# Output of a DFT surrogate for materials that may not exist

Pt9Al16MgBa7 [No. 183] was studied in ML-DFT (r2SCAN), where its plasma frequency equals 2.43 eV.
Within ML-r2SCAN+rVV10, AuZnBi [Cmcm] is found to have a plasma frequency of 6.03 eV.
Re2Ta [No. 139] was studied in ML-DFT (r2SCAN), where its plasma frequency equals 6.41 eV.
Al4Sn5Pd2 [No. 216] was studied in ML-DFT (r2SCAN), where its plasma frequency equals 4.19 eV.
Within ML-DFT (r2SCAN), GaInRhNi [No. 216] is found to have a plasma frequency of 6.26 eV.
Rh2Ag3GaTi2 [No. 123] was studied in ML-DFT (r2SCAN), where its plasma frequency equals 3.52 eV.
Within ML-DFT (r2SCAN), Nb2B3 [No. 63] is found to have a plasma frequency of 5.60 eV.
Hf2Zn4Cu3Au3 [Cmcm] was studied in ML-DFT (r2SCAN), where its plasma frequency equals 3.82 eV.